La6Mn8In4Pd3Rh9 (P-4m2) was studied in ML-r²SCAN, where its spectral reflectance R(λ) at 633 nm equals 53.3 %.
Within ML-r²SCAN, La2AlSn2 (C2/m) is found to have a spectral reflectance R(λ) at 633 nm of 49.1 %.